Rough figures, taken from calculations and perturbed at random

An Y-on-Zr substitution next to a N-on-O substitution (Y_{Zr}–N_{O}) in HfZrO₄ (hafnium zirconate) (space group Pc) (ordered arrangement of the alloy atoms) was studied in approximate HSE, where its binding energy (positive if they attract) (N_O(+3) + Y_Zr(-1) → N_O–Y_Zr(+2)) equals 0.73 eV.
Within approximate HSE, a Sn-on-Hf substitution (Sn_{Hf}) in monoclinic hafnium(IV) oxide is found to have a transition level above valence band (+1/0) of 0.51 eV.
A Si vacancy next to a B-on-Si substitution (V_{Si}–B_{Si}) in 3C-carborundum was studied in approximate HSE (remark: B_Si–v_Si can rearrange into a lower defect), where its transition level above valence band (-1/-2) equals 2.46 eV.
A Sr-on-Zr substitution next to a F-on-O substitution (Sr_{Zr}–F_{O}) in monoclinic zirconium(IV) oxide (space group P2₁/c) was studied in approximate HSE (remark: the host may rearrange around F_O–Sr_Zr(+2); the host may rearrange around F_O–Sr_Zr(+1)), where its transition level above valence band (+2/+1) equals 0.9 eV.
Hf on Al's site next to La on Al's site in α-Al2O3 (space group R-3c) was studied in approximate HSE (remark: some electrons of Hf_Al–La_Al(-2) may be the host's own; the host may rearrange around Hf_Al–La_Al(-2)), where its transition level above valence band (-1/-2) equals 7.32 eV.
Within approximate r²SCAN, Sb migration by the vacancy mechanism in Si (space group Fd-3m) (diamond-cubic, on Si's site, paired with a vacancy of Si, charge +1) is found to have a migration barrier (in all three dimensions) of 0.97 eV.